Estimates, from a fitted model

For each compound: ML-estimated band gap [electron volts]; ML-estimated Debye temperature [K]; ML-estimated enthalpy of formation [eV/atom]; ML-estimated incompressibility [GPa]; ML-estimated average volume per atom [Å³]
SiSe0.8S0.2 | 1.61 250 -0.41 26 23.9
RbYCdSe3 | 2.53 180 -1.55 28 29.6
NaAlZn2O4 | 4.27 460 -2.36 110 12.15
BaCa(WO4)2 | 4.61 300 -2.79 72 14.47
Fe0.17Zr0.8Hf0.2Se2 | 0.40 230 -1.41 53 23.4
Tl2AgSbTe4 | 0.19 120 -0.19 29 30.7
La2Cr1.4V0.6IO9 | 2.41 370 -2.60 100 14.08
Cs5SiAs0.05P2.95 | 1.46 130 -0.57 17 36.8